Surrogate-model predictions

{"compound": "wurtzite AlN", "system": "complex of B replacing an Al atom and a Re_Al substitution", "method": "estimated HSE06", "remark": "shallow levels aren't counted", "location of ε(+2/+1) above the valence band edge [eV]": 2.27}
{"compound": "polar orthorhombic HfO2", "system": "Ta substituting for Hf and the Br-on-O substitution on neighbouring sites", "method": "ML-predicted HSE06", "energy released by the reaction Br_O(-1) + Ta_Hf(-3) → Br_O–Ta_Hf(-4) [eV]": 1.29}
{"compound": "wurtzite GaN", "system": "Sr-on-Ga substitution directly beside one Cd atom in place of a host Ga atom", "method": "surrogate HSE06", "binding energy of the pair in charge state +1 [eV]": 0.34}
{"compound": "A-type La2O3", "system": "F_O substitutional defect next to the Li_i defect", "method": "surrogate HSE06", "energy lowering upon pairing, F_O(+1) + Li_i(+1) → F_O–Li_i(+2) [eV]": -0.12}
{"compound": "anatase (TiO2)", "system": "substitutional B on the Ti site paired with Ba at a site normally held by Ti at nearest-neighbour distance", "method": "estimated HSE06", "reaction energy gain for B_Ti(-1) + Ba_Ti(+1) → B_Ti–Ba_Ti(0) [eV]": 1.74}
{"compound": "rutile SnO2", "space_group": "P42/mnm", "system": "Al on Sn's site next to Li on Sn's site", "method": "ML-predicted HSE06", "remark": "shallow levels aren't counted", "position of the +1/0 level above the VBM [eV]": 0.54}
{"compound": "Si", "space_group": "Fd-3m", "system": "0 state of Pd on the Si site paired with a Si vacancy, diamond-cubic", "method": "surrogate r2SCAN", "hopping barrier for long-range diffusion [eV]": 1.22}
{"compound": "BN", "space_group": "F-43m", "system": "empty B lattice site in the first coordination shell of the Cl-on-N substitution", "method": "surrogate HSE06", "binding energy (positive if they attract) (Fermi level at the conduction band's bottom) [eV]": 4.17}
{"compound": "ZrSiO4", "system": "interstitial Fe in charge state +1, zircon-type", "method": "ML-estimated r2SCAN", "energy barrier for diffusion (excluding formation) [eV]": 0.44}
{"compound": "c-BAs", "system": "La on B's site next to interstitial F", "method": "ML-estimated HSE06", "Fermi-level-dependent binding energy at the conduction band's bottom [eV]": 0.67}
{"compound": "α-Al2O3", "system": "complex of B at an Al site and an extra, interstitial Mn atom", "method": "ML-predicted HSE06", "neutral binding energy [eV]": 1.48}
{"compound": "monoclinic Ga2O3", "system": "Li_i-O_i pair", "method": "surrogate HSE06", "remark": "shallow levels aren't counted", "transition level above valence band (+1/-1) [eV]": 2.61}
{"compound": "SnO", "space_group": "P4/nmm", "system": "Hf atom at an interstitial site, q = +4, tetragonal", "method": "ML-predicted r2SCAN", "migration enthalpy [eV]": 1.24}
{"compound": "2H-WSe2", "space_group": "P63/mmc", "system": "1NN complex of one Al atom in place of a host W atom with a vacant W site", "method": "ML-predicted HSE06", "remark": "shallow levels aren't counted", "transition level above valence band (-2/-3) [eV]": 0.9}
{"compound": "zinc-blende CdTe", "system": "+3 state of Mn_i", "method": "ML-r2SCAN", "migration barrier [eV]": 0.75}
{"compound": "Hf0.5Zr0.5O2 in hafnia's polar orthorhombic form, with Hf and Zr in alternate (001) planes", "system": "indium in place of one hafnium atom beside copper replacing a hafnium atom", "method": "ML-predicted HSE06", "pair binding energy (Cu_Hf(-1) + In_Hf(-1) → Cu_Hf–In_Hf(-2)) [eV]": 0.23}
{"compound": "3C-SiC", "system": "B replacing a C atom next to a Pd atom occupying a C site", "method": "surrogate HSE06", "remark": "shallow levels aren't counted", "position of the +3/+2 level above the VBM [eV]": 0.03}
{"compound": "quartz (SiO2)", "space_group": "P3221", "system": "extra, interstitial F atom paired with interstitial N", "method": "estimated HSE06", "remark": "shallow levels aren't counted", "thermodynamic charge transition level (0/-1) from the valence band [eV]": 4.68}
{"compound": "diamond (C)", "system": "substitutional Be on the C site in the first coordination shell of one Cl atom in an interstitial position", "method": "ML-estimated HSE06", "remark": "shallow levels aren't counted", "thermodynamic +1/0 level above the valence band [eV]": 1.27}
{"compound": "Al", "system": "Ti_Al–V_Al pair, fcc", "method": "estimated r2SCAN", "migration barrier [eV]": 1.62}
{"compound": "Si2N2O", "space_group": "Cmc21", "system": "migration of interstitial Zr, orthorhombic, charge 0", "method": "ML-r2SCAN", "long-range migration barrier [eV]": 0.93}
{"compound": "hafnon, HfSiO4", "system": "C substituting for O directly beside a single Ta atom replacing Hf", "method": "ML-estimated HSE06", "defect-pair binding energy for C_O(-2) + Ta_Hf(0) → C_O–Ta_Hf(-2) [eV]": 0.77}
{"compound": "GaAs", "space_group": "F-43m", "system": "+4 state of the Hf interstitial, zinc-blende", "method": "surrogate HSE06", "migration enthalpy [eV]": 2.37}
{"compound": "wurtzite BeO", "system": "single N interstitial and an interstitial Cu atom on neighbouring sites", "method": "estimated HSE06", "binding energy (positive if they attract) (Cu_i(+2) + N_i(+2) → Cu_i–N_i(+4)) [eV]": -2.28}
{"compound": "SiGe, ordered as zinc blende (the real alloy is random)", "system": "H at an interstitial site adjacent to one Cu atom in place of a host Ge atom", "method": "estimated HSE06", "pair binding energy for a Fermi level at the valence band's top [eV]": 0.98}
{"compound": "tetragonal SrTiO3", "system": "single Ta atom replacing Sr in the first coordination shell of P at a site normally held by Sr", "method": "surrogate HSE06", "binding energy for P_Sr(+1) + Ta_Sr(+3) → P_Sr–Ta_Sr(+4) [eV]": 0.45}
{"compound": "monoclinic ZrO2", "system": "Fe atom at an interstitial site beside Ti substituting for Zr", "method": "ML-HSE06", "binding energy for Ti_Zr(-1) + Fe_i(-1) → Ti_Zr–Fe_i(-2) [eV]": 0.4}
{"compound": "zinc-blende InP", "space_group": "F-43m", "system": "yttrium at an indium site next to a hydrogen atom at an interstitial site", "method": "estimated HSE06", "remark": "shallow levels aren't counted", "+1/-1 charge-state transition energy above the VBM [eV]": 1.31}
{"compound": "ceria (CeO2)", "system": "nearest-neighbor pair of zinc at a cerium site and beryllium on the cerium site", "method": "ML-predicted HSE06", "remark": "shallow levels aren't counted", "depth of the +3/+2 level below the CBM [eV]": 3.14}
{"compound": "cuprite Cu2O", "system": "Te_O substitution paired with a vacancy on the Cu site", "method": "ML-HSE06", "binding energy, neutral complex from neutral partners [eV]": 2.29}
{"compound": "bixbyite Y2O3", "system": "first-neighbour pair formed by an interstitial Na atom and a single Cu interstitial", "method": "ML-predicted HSE06", "defect-pair binding energy for Cu_i(+3) + Na_i(+1) → Cu_i–Na_i(+4) [eV]": -0.67}
{"compound": "bixbyite In2O3", "system": "Li atom at an interstitial site beside an O vacancy", "method": "ML-predicted HSE06", "remark": "shallow levels aren't counted", "ε(+2/+1) referenced to the valence band edge [eV]": 2.27}